Source of all values: a machine-learned model estimating the named method's output, not calculations or measurements. Some random noise has been added.

Within the estimated r2SCAN+rVV10 approximation, the separation energy per unit area (after relaxation, impurity kept on the side that minimizes the energy) for Ag(111) in contact with rock salt-type ZrN(001) across an interface containing 5.7 atoms of N per square nanometre (remark: this method has passed no lab check, and failed one on pairs that react) takes the value about 1.27 J/m2.
The estimated r2SCAN+rVV10 value of the work of separation for the Co(0001)/YOF(0001) (rhombohedral oxyfluoride structure) boundary decorated with O at a dose of 2.7e14 cm^-2 (remark: this method failed a lab check: a work of adhesion's change between two substrates) is about 0.47 J/m².
Next is the K(110)/Ti-ended 211 MAX-type Ti2AlN(0001) junction incorporating 4.4 N atoms per square nanometre (remark: this method has passed no lab check, and failed one on pairs that react), where estimated r2SCAN+rVV10 puts the relaxed adhesion energy (work per area to split the interface, minimized over which surface keeps the impurity) at about 1.2 J/m².
Result for RuAl(110) on ZrO2(111) (baddeleyite structure) with a sheet density of 4.0e14 P atoms per cm² where the two meet (remark: this method failed a lab check: a work of adhesion's change between two substrates), estimated r2SCAN+rVV10 level, relaxed work of separation (impurity left on the energetically preferred surface): 0.29 J/m2.
At the estimated r2SCAN+rVV10 level, the relaxed work of separation (cost per unit area of detaching the film, with the impurity on the more favourable face) for Nb(110) on Ti-ended Ti5Si3(0001) (Mn5Si3 structure) with 10.5 atoms/nm² of B trapped beneath the film (remark: this method has passed no lab check, and failed one on pairs that react) is 4.81 J/m².
Estimated relaxed work of adhesion for a film of W(110) on TaN-ended ε-Fe2N-type Ta2N(10-11) with Ti at a dose of 2.1e14 cm^-2 at the interface (remark: not checked against measurements) (estimated r2SCAN): 3.6 J/m².
We report the estimated r2SCAN+rVV10 relaxed separation work for a layer of Cr(110) on a substrate of wurtzite-type ZnO(10-10) with 11.9 H atoms per square nanometre sandwiched between them (remark: this method failed a lab check: a work of adhesion's change between two substrates) as 1.1 J/m².
The work of separation after relaxation obtained with estimated r2SCAN+rVV10 for a film of Au(111) on VC(001) (rock salt structure) with 2/3 ML of S at the interface (remark: this method has passed no lab check, and failed one on pairs that react) is 0.6 J/m².
